Estimated by a model fitted to DFT

estimated r²SCAN+rVV10 run on R3m NiS (11-20) with a P4/mmm PdHg (101) overlayer finished: work of separation W_sep = 1.3 J/m²
estimated r²SCAN+rVV10 run on P3121 Te (10-10) with a P63/mmc InSe (0001) overlayer finished: work of separation W_sep = 0.2 J/m²